film of CoAl (110) on fluorite-structured SrF₂ (111)
functional: ML-r2SCAN+rVV10 with HSE06 band edges
electron barrier height: 3.18 eV

Hg₅Nb₄O₁₅ (space group P-3m1), (0001)-oriented surface
functional: ML-DFT-r2SCAN
valence band maximum below the vacuum level: 6.77 eV

H11C12BrN2O5 (space group Imm2)
functional: ML-r2SCAN+rVV10
hole eff. mass: 7.1 m_e

amorphous Si52B48 oxynitride with 39% N
functional: ML-DFT-r2SCAN
remark: a learned potential made the glass
zero-frequency dielectric constant: 4.70